Estimates, from a fitted model

For each compound: ML-estimated Vickers hardness H_V [GPa]; ML-estimated melting point [kelvin]; ML-estimated polycrystalline Young's modulus [gigapascals]; ML-estimated thermal conductivity k [W/(cm K)]
Mn<sub>3</sub>GeC<sub>2</sub>, 4.12, 1575, 230, 0.129
ZrSe, 4.58, 2230, 160, 0.063
cubic Pd<sub>4.9</sub>Ga<sub>1.1</sub> (Fm-3m), 3.01, 1473, 150, 0.56
Ge<sub>0.296</sub>Si<sub>0.444</sub>V<sub>0.21</sub>O<sub>2</sub>, 8.9, 1255, 90, 0.0380
Ta0.92Re0.08, 3.51, 2928, 220, 0.311
AlTe, 0.71, 1198, 37, 0.079
SN<sub>4</sub>Pt, 5.8, 761, 77, 0.240
TcRu, 4.60, 2403, 430, 0.74
Tm0.5Yb0.5, 0.352, 1247, 34, 0.099
Al<sub>12</sub>Ti, 3.21, 1048, 110, 0.304
CoP<sub>2.97</sub>Se<sub>0.03</sub>, 13.5, 1586, 280, 0.220
As17H13, 1.58, 403, 23, 0.0249
Ni<sub>0.3</sub>Co<sub>0.7</sub>Ge, 6.0, 1216, 200, 0.154
Ba<sub>2</sub>Ge<sub>2</sub>Te<sub>2</sub>S<sub>3</sub>, 2.01, 1168, 39, 0.0087
MoC, 23.0, 2913, 546, 1.30
V<sub>6</sub>Na<sub>2</sub>O<sub>15</sub>, 5.2, 1112, 80, 0.0255
Pd<sub>2</sub>Ir<sub>4</sub>Lu<sub>2</sub>B, 7.6, 1985, 230, 0.157
MgRu3, 3.69, 1764, 200, 0.208
Co<sub>2</sub>CdSi<sub>2</sub>, 8.7, 1351, 210, 0.429
Zn<sub>2</sub>MnSe<sub>3</sub>, 1.42, 1492, 57, 0.0317
Hf<sub>0.9</sub>Ta<sub>0.1</sub>C<sub>0.97</sub>, 27.8, 3966, 460, 0.297
Ag0.5Sb0.5 (P63/mmc), 1.03, 700, 44, 0.233
Ti0.47V0.53C, 33.5, 2974, 480, 0.308
OsHf<sub>2</sub>, 5.3, 2643, 190, 0.268